Machine-learning estimates, not calculations

Within estimated r2SCAN+rVV10, W(110) on a N-terminated Ti3AlN(001) substrate (remark: this method has passed no lab check, and failed one on pairs that react) is found to have a work of interfacial separation per unit area of 4.05 J/m². the Y2BiO2(001) (I4/mmm)/SrMg(100) (Pm-3m) interface was studied in estimated r2SCAN+rVV10, where its interface separation energy equals 1.93 J/m². Within estimated r2SCAN+rVV10, P21/c Ca3WO6(010) on C2/c NdB3O6(10-1) is found to have an interface separation energy of 1.09 J/m². F-43m ZnSe(111)B on Fddd RuGa2(001) was studied in estimated r2SCAN+rVV10, where its interface separation energy equals 1.16 J/m².